{"compound": "β-Ga1.75In0.25O3/β-Ga1.25Al0.75O3 interface on a (001) β-Al0.75Ga1.25O3 substrate", "method": "an ML model of a dielectric-dependent hybrid + SOC", "remark": "this method failed a lab check", "valence band offset ΔE_v (positive if lower in β-Al0.75Ga1.25O3) [eV]": 0.11}
{"compound": "hexagonal CuSbYb", "space_group": "P6_3/mmc", "method": "ML-r2SCAN meta-GGA", "predicted band-gap energy [eV]": 0.00}
{"compound": "monoclinic InNbO6Sr2", "space_group": "P2_1/c", "system": "Sn_In center, at the defect's most favorable μ limit", "method": "ML-r²SCAN with HSE06 band edges", "remark": "further charges may be stable", "defect formation energy E^f for a mid-gap Fermi level [eV]": -0.82}
{"compound": "amorphous 29.9Al2O3·48.1HfO2·22.1SrO", "method": "ML-r²SCAN with HSE06's shift", "remark": "a learned potential made the glass; this method failed a lab check", "predicted E_Tauc [eV]": 5.74}
{"compound": "a-Si0.76B0.24O0.254N1.084", "method": "ML-r²SCAN+rVV10", "remark": "a learned potential made the glass", "energy of formation ΔE_f [eV/atom]": -1.32}
{"compound": "Sm2Ge2O7", "space_group": "P21/c", "method": "ML-HSE06 hybrid DFT", "remark": "4f levels left out", "predicted band-gap energy [eV]": 5.61}
{"compound": "trigonal LaO3Sm", "space_group": "P-3m1", "system": "O_Sm center", "method": "an ML model of the study of a defect (r²SCAN, against HSE06's band edges)", "remark": "further charges may be stable", "ΔH_f of the defect at E_F = E_VBM + E_g/2 in its most favorable growth limit [eV]": 2.18}
{"compound": "amorphous 35Al2O3·24.2Y2O3·33.3SiO2·7.5La2O3", "method": "an ML model of a learned potential", "density ρ [g cm⁻³]": 3.90}